Estimated by a model fitted to DFT

Task: estimate the surrogate r2SCAN+rVV10 result for NiSb<sub>2</sub>(110) deposited on YMg(110).
Answer: work of separation 2.63 J/m²